compound; space group; case; method; remark; result
melt-quenched amorphous Si-Ba-O-N (cation ratio Si:Ba = 74:26, N/(N+O) = 0.5); -; -; ML-r2SCAN+rVV10; a learned potential made the glass; formation energy -2.1 eV atom⁻¹
La₂Ni₃/ZnSe(110) Schottky junction; -; -; ML-r2SCAN; -; energy per unit interface area -2.0 J/m2
Sr₂Ca₃AlInAg₂Pt₃; Amm2; -; ML-r2SCAN; -; bulk modulus 55 GPa
melt-quenched amorphous Si–Sb–Te (17 at.% Si, 36 at.% Sb and 47 at.% Te); -; -; ML-r2SCAN with HSE06's shift; "a learned potential made the glass; this method failed a lab check"; estimated E_g (Tauc) 0.7 eV
melt-quenched amorphous Zr-Hf-O-N (cation ratio Zr:Hf = 61:39, N/(N+O) = 0.3); -; -; ML-r2SCAN with HSE06's shift; "a learned potential made the glass; this method failed a lab check"; estimated E_g (Tauc) 3.4 eV
amorphous Se47Al46Ta7 oxide; -; -; ML-r2SCAN; a learned potential made the glass; formation energy -2.3 eV atom⁻¹
Li₂TlSbBr₆; R-3; -; ML-HSE06; -; estimated band-gap energy 3.0 eV
Zn₃CdTe₂S₂; P-4m2; neutral sulfur-site vacancy (VS), S-rich; ML-r2SCAN+rVV10; -; energy of formation 3.4 eV
cobalt telluride (CoTe₂); P6₃/mmc; -; ML-r2SCAN+rVV10, from the Fermi surface; -; average Drude plasma frequency 3.8 eV
Ca₂Hf₂V₂CoSe₃O₁₅; P-1; -; ML-r2SCAN+U; -; bulk modulus 70 GPa
FeGe/GaN(000-1) Schottky junction; -; -; ML-r2SCAN with HSE06 band edges; this method failed a lab check; n-type Schottky barrier height 0.3 eV
bismuth in silver at 600 K; -; -; ML-r2SCAN; -; free energy of grain boundary segregation -0.3 eV
calcium platinum sulfide (CaPtS₃); Cmcm; (100) facet, from the bulk band edges; ML-r2SCAN; -; E_vac − E_VBM 5.3 eV
KSb₀.₅Ta₀.₅O₃/SrGe₀.₂₅Ti₀.₇₅O₃, pseudomorphic on YSc₀.₂₅In₀.₇₅O₃(001); -; -; an ML model of a dielectric-dependent hybrid + SOC; this method failed a lab check; CBM of the second layer relative to the first layer -0.7 eV
ErGaO3; P-6; -; ML-r2SCAN; -; directionally averaged lattice thermal conductivity κ_l at 300 K for a monoisotopic composition (Peierls–Boltzmann equation, r2SCAN) 11 W/mK
calcium manganese sulfide (CaMn₈S₁₆); P-3m1; -; ML-r2SCAN+rVV10; without LO-TO splitting; maximum zone-center phonon frequency (no LO-TO splitting) 371 cm⁻¹
Ba-In-Ga-Pt compound Ba₄In₅Ga₁₅Pt₂₂; Immm; -; ML-r2SCAN; -; shear modulus μ 41 GPa
α-silicon nitride-type Si₃N₄(0001)/In(101) interface; -; -; ML-r2SCAN+rVV10 with HSE06 band edges; -; n-type Schottky barrier height 3.9 eV
As(0001) contact to 1L WSi₂N₄; -; -; ML-r2SCAN+rVV10 with HSE06 band edges; this method failed a lab check; n-type Schottky barrier height 1.5 eV
NO₃Br; P2₁/m; -; ML-r2SCAN; -; optical dielectric constant 3.4
Ba₂CdSi₂HgS₈; Ama2; -; ML-HSE06; -; optical dielectric constant 4.8
potassium sodium molybdenum oxide (KNaMo₃O₁₀); P2₁/m; -; ML-r2SCAN+U+rVV10; -; effective mass (holes) 6 m_e
amorphous Zn59Ga35Ni6 oxide; -; -; ML-r2SCAN+rVV10; a learned potential made the glass; Young's modulus 94 GPa
Al₂Ge₂O₇ (210) surface; Pa-3; -; ML-RPBE; -; oxygen adsorption energy calculated with the RPBE functional 2.5 eV